Neural-network predictions (not simulated directly):

| Crystal | Space group | Functional | Phonon free energy at 1000 K [meV atom⁻¹] |
|---|---|---|---|
| Ca5SeS4 | C2/m, monoclinic | ML-DFT (r2SCAN) | -347 |